Approximate values from a learned model for possibly hypothetical materials

When rhombohedral ScMo2Pd9 (space group R-3m, #166) is calculated with ML-r²SCAN, the current spin polarization is 2 %.